{"compound": "tetragonal Sc6Zn3As2Se5", "space_group": "No. 115", "method": "ML-r²SCAN", "density [g/cm³]": 5.25}
{"compound": "monoclinic PrTm3S6", "space_group": "No. 11", "system": "at 300 K", "method": "ML-r2SCAN+rVV10", "median lifetime (heat carriers) [ps]": 18.2}